Surrogate-model predictions

[ML-r²SCAN+rVV10] RbCl(100) (Fm3̄m) on top of GaP(110) (F4̄3m): work of separation = 0.25 J/m²
[ML-r²SCAN+rVV10] Cu₆Sn₅(100) (C2/c) on top of TiPtGe(110) (F4̄3m) (remark: this method failed a lab check: work of separation): work of separation = 2.53 J/m²
[ML-r²SCAN+rVV10] P42/mnm ZnSb2O6(100) on P42/mnm MgSb2O6(100): work of separation = 3 J/m²
[ML-r²SCAN+rVV10] W₅Si₃(101) (I4/mcm) on top of ZnSnF₆(011̄2) (R3̄) (remark: this method failed a lab check: work of separation): work of separation = 1.17 J/m²
[ML-r²SCAN+rVV10] LiTl(110) (Pm3̄m) on top of Na₃P(0001) (P6₃/mmc) (remark: this method failed a lab check: work of separation): work of separation = 0.58 J/m²
[ML-r²SCAN+rVV10] Bi(0001) on NbC(001) (rock salt structure) (remark: this method has passed no lab check, and failed one on pairs that react): work of separation = 0.72 J/m²
[ML-r²SCAN+rVV10] Ibam V6Si5(010) on I4/mmm In(110): work of separation = 1.89 J/m²
[ML-r²SCAN+rVV10] RuO₂(100) (P4₂/mnm) on top of SrTa₂O₆(001) (Pnma) (remark: this method failed a lab check: work of separation): work of separation = 1.12 J/m²
[ML-r²SCAN+rVV10] CrO₂(100) (P4₂/mnm) on top of Ta₂B(001) (I4/mcm): work of separation = 3.77 J/m²
[ML-r²SCAN+rVV10] SnSb₂Te₄(0001) (R3̄m) on top of CdSe(0001)B (P6₃mc): work of separation = 0.35 J/m²
[ML-r²SCAN+rVV10] ThTe(110) (Pm3̄m) on top of TaIr₃(111) (Pm3̄m): work of separation = 3.03 J/m²
[ML-r²SCAN+rVV10] Zr₅Al₃C(101̄0) (P6₃/mcm) on top of MnF₂(100) (P4₂/mnm) (remark: this method failed a lab check: work of separation): work of separation = 2.15 J/m²
[ML-r²SCAN+rVV10] CuAl₂(211) (I4/mcm) on top of AgGaTe₂(110) (I4̄2d) (remark: this method failed a lab check: work of separation): work of separation = 1.05 J/m²
[ML-r²SCAN+rVV10] Na(110)–Pd₂Si(0001) interface (remark: this method has passed no lab check, and failed one on pairs that react): work of separation = 1.49 J/m²
[ML-r²SCAN+rVV10] HoTl(100) (Pm3̄m) on top of Ti₂AlN(0001) (P6₃/mmc): work of separation = 3.3 J/m²
[ML-r²SCAN+rVV10] Nb(110) (Im3̄m) on top of Mo₂B(001) (I4/mcm): work of separation = 5.24 J/m²